# Values estimated by a neural network for possibly hypothetical materials (not calculations)

ML-r2SCAN meta-GGA run on tetragonal BaYIrSi₂ [I4̄m2, No. 119] finished: universal anisotropy index = 0.7
ML-r2SCAN meta-GGA run on tetragonal Y₁₁Cu₃Si₆Ge₆ [P4/mmm, No. 123] finished: universal anisotropy index = 0.19
ML-r2SCAN meta-GGA run on tetragonal Ba₃AcYO₂ [P4/mmm, No. 123] finished: universal anisotropy index = 0.5
ML-r2SCAN meta-GGA run on hexagonal Dy₂PbN [P6₃/mmc, No. 194] finished: universal anisotropy index = 0.05
ML-r2SCAN meta-GGA run on hexagonal RhTa₃S₆ [P6₃22, No. 182] finished: universal anisotropy index = 0.14
ML-r2SCAN meta-GGA run on rhombohedral Sc₂Ni₃Si [R3̄m, No. 166] finished: universal anisotropy index = 0.3
ML-r2SCAN meta-GGA run on monoclinic Lu₃Co₂Ge₄ [C2/m, No. 12] finished: universal anisotropy index = 0.5
ML-r2SCAN meta-GGA run on tetragonal Sc₂NiIr₃Ga₄ [P4̄m2, No. 115] finished: universal anisotropy index = 1.8
ML-r2SCAN meta-GGA run on monoclinic In₂Mo₃O₁₂ [C2/c, No. 15] finished: universal anisotropy index = 0.7
ML-r2SCAN meta-GGA run on tetragonal LaMnAg₆ [P4/mmm, No. 123] finished: universal anisotropy index = 1.3
ML-r2SCAN meta-GGA run on tetragonal Sr₂BaNi₂ [P4/mbm, No. 127] finished: universal anisotropy index = 0.4
ML-r2SCAN+rVV10 run on triclinic Si₁₈H₁₂F₄I₂N₂ [P1̄, No. 2] finished: universal anisotropy index = 3
ML-r2SCAN+rVV10 run on triclinic C₂₄H₃₂Lu₂O₂₂ [P1̄, No. 2] finished: universal anisotropy index = 5
ML-r2SCAN+U run on trigonal NiMnAsF₆ [P3̄1c, No. 163] finished: universal anisotropy index = 0.6
ML-r2SCAN meta-GGA run on Ca4Bi6MoSeO18 [Amm2] finished: universal anisotropy index = 0.8
ML-r2SCAN meta-GGA run on trigonal BaLuAg₂In₂ [P3̄m1, No. 164] finished: universal anisotropy index = 0.9